Machine-learning estimates, not calculations

estimated r2SCAN+rVV10 predicts that a zinc orthostannate (100) [spinel (110)]/SrAs(101̄0) junction has a work of separation W_sep of 2.51 J m⁻².
estimated r2SCAN+rVV10 predicts that a tantalum diboride (0001)/rubidium hexachloroplumbate (111) junction (remark: this method failed a lab check: work of separation) has a work of separation W_sep of 2.4 J m⁻².
estimated r2SCAN+rVV10 gives a cesium(100)/PmPo(100) junction a work of separation W_sep of 0.46 J m⁻².
estimated r2SCAN+rVV10 predicts that chromium(110) on top of baryte-type barium sulfate (100) (remark: this method failed a lab check: a work of adhesion's change between two substrates) has a work of separation W_sep of 0.87 J m⁻².
estimated r2SCAN+rVV10 gives iridium(111) on top of orthorhombic perovskite-type lanthanum gallate (100) (remark: this method failed a lab check: a work of adhesion's change between two substrates) a work of separation W_sep of 1.49 J m⁻².
estimated r2SCAN+rVV10 predicts that an yttrium fluoride (101)/Zn₃Mo₂O₉(001) junction has a work of separation W_sep of 0.85 J m⁻².
estimated r2SCAN+rVV10 gives P63/mmc Pt2Si3(0001) on Ibam Ba2ZnAs2(110) (remark: this method failed a lab check: work of separation) a work of separation W_sep of 1.14 J m⁻².
estimated r2SCAN+rVV10 gives a zirconium silicon selenide (001)/strontium telluride (100) junction (remark: this method failed a lab check: work of separation) a work of separation W_sep of 0.33 J m⁻².
estimated r2SCAN+rVV10 gives Pm-3n Mo3Si(110) on Fd-3m Ti2C(110) a work of separation W_sep of 4.28 J m⁻².
estimated r2SCAN+rVV10 gives P63/mmc Os(10-11) on P6/mmm YGa2(10-11) a work of separation W_sep of 3.95 J m⁻².
estimated r2SCAN+rVV10 predicts that a barium ditelluride (101)/LaOS(110) junction has a work of separation W_sep of 0.94 J m⁻².
estimated r2SCAN+rVV10 gives a zirconium carbide (100)/ScPt₃(111) junction a work of separation W_sep of 2.75 J m⁻².
estimated r2SCAN+rVV10 predicts that gold(111) on top of rutile-type zinc fluoride (110) (remark: this method failed a lab check: a work of adhesion's change between two substrates) has a work of separation W_sep of 0.47 J m⁻².
estimated r2SCAN+rVV10 gives a silver indium selenide (101)/YNiSb(100) junction a work of separation W_sep of 1.39 J m⁻².
estimated r2SCAN+rVV10 predicts that a silver bromide (100)/BaCu₂O₂(001) junction has a work of separation W_sep of 0.94 J m⁻².
estimated r2SCAN+rVV10 gives a zirconium diboride (101̄1)/LuIr₂(111) junction a work of separation W_sep of 4.37 J m⁻².